{"compound": "NaTe2", "space_group": "Pa-3", "method": "ML-r2SCAN+rVV10", "remark": "without LO-TO splitting", "highest zone-center phonon frequency [cm-1]": 177}
{"compound": "intermetallic Ag2Au3", "space_group": "Fdd2, No. 43", "method": "ML-HSEsol", "remark": "without LO-TO splitting", "highest zone-center phonon frequency [cm-1]": 179}